# Learned estimates of DFT results for real and hypothetical materials (not calculations)

ML-r²SCAN+D3 run on non-crystalline As-Se-Ga (32 at.% Se and 13 at.% Ga, balance As) (remark: a learned potential made the glass) finished: formation energy = -0.11 eV/atom